Machine-learning estimates, not calculations

## V₃B₄(110) on top of α-W(110)
surrogate r²SCAN+rVV10 results
work of separation per unit area: 5.19 J m-2

## Ti₂AlC(0001) on top of TbZn(100)
surrogate r²SCAN+rVV10 results
work of separation per unit area: 3.37 J m-2

## TaS₂(0001) on top of InF₃(112̄0)
surrogate r²SCAN+rVV10 results
remark: this method failed a lab check: work of separation
work of separation per unit area: 0.24 J m-2

## BaPd(010) on top of Ta₃B₂(100)
surrogate r²SCAN+rVV10 results
work of separation per unit area: 2.39 J m-2

## Ca₃PN(100) on top of Mg₂Si(110)
surrogate r²SCAN+rVV10 results
work of separation per unit area: 1.22 J m-2

## Pt(110) on top of ZrOS(110)
surrogate r²SCAN+rVV10 results
remark: this method failed a lab check: work of separation
work of separation per unit area: 2.03 J m-2

## BiOCl(001) on top of La₄Ti₃O₁₂(101̄4)
surrogate r²SCAN+rVV10 results
work of separation per unit area: 0.36 J m-2

## Nb₃Pt(110) on top of SrH₂(100)
surrogate r²SCAN+rVV10 results
remark: this method failed a lab check: work of separation
work of separation per unit area: 2.14 J m-2

## AlGaN₂(100) [wurtzite (11-20)] on top of Ta₂O₅(100)
surrogate r²SCAN+rVV10 results
work of separation per unit area: 2.74 J m-2

## cubic C(111) on top of Ba₂TiSi₂O₈(100)
surrogate r²SCAN+rVV10 results
work of separation per unit area: 1.47 J m-2

## P63/mmc Ho(10-10) on Fm-3m K2O(111)
surrogate r²SCAN+rVV10 results
remark: this method failed a lab check: work of separation
work of separation per unit area: 0.87 J m-2

## Fm-3m PbS(100) on Pm-3m BaSnO3(110)
surrogate r²SCAN+rVV10 results
work of separation per unit area: 0.93 J m-2

## Zr(0001) on top of KH(100)
surrogate r²SCAN+rVV10 results
remark: this method failed a lab check: work of separation
work of separation per unit area: 0.82 J m-2

## BaAl₂Te₄(100) on top of Rb₂CaH₄(001)
surrogate r²SCAN+rVV10 results
work of separation per unit area: 0.12 J m-2

## V₃B₂(110) on top of Li₃Sb(111)
surrogate r²SCAN+rVV10 results
remark: this method failed a lab check: work of separation
work of separation per unit area: 1.85 J m-2

## W(110) on GaN(10−10) (wurtzite structure)
surrogate r²SCAN+rVV10 results
remark: this method failed its lab check
interface separation energy: 3.35 J m-2

## Sr(101̄0) on top of Fe(100)
surrogate r²SCAN+rVV10 results
work of separation per unit area: 1.76 J m-2

## Ta-terminated Ta₂B(001)–Be(0001) interface
surrogate r²SCAN+rVV10 results
remark: this method has passed no lab check, and failed one on pairs that react
interface separation energy: 4.14 J m-2

## YSi(111) on top of ZrSi₂(010)
surrogate r²SCAN+rVV10 results
work of separation per unit area: 2.38 J m-2

## ZrMo₂(100) on top of KBr(100)
surrogate r²SCAN+rVV10 results
remark: this method failed a lab check: work of separation
work of separation per unit area: 0.68 J m-2

## Fm-3m Rh2P(110) on Pm-3m MgPd(111)
surrogate r²SCAN+rVV10 results
work of separation per unit area: 2.96 J m-2

## Mo(111) on top of TbMg(100)
surrogate r²SCAN+rVV10 results
work of separation per unit area: 3.31 J m-2

## P63/mmc MnBi(10-10) on P-62m SrAs(10-10)
surrogate r²SCAN+rVV10 results
remark: this method failed a lab check: work of separation
work of separation per unit area: 1.11 J m-2

## MgPd(110) on top of CuNbO₃(110)
surrogate r²SCAN+rVV10 results
remark: this method failed a lab check: work of separation
work of separation per unit area: 1.34 J m-2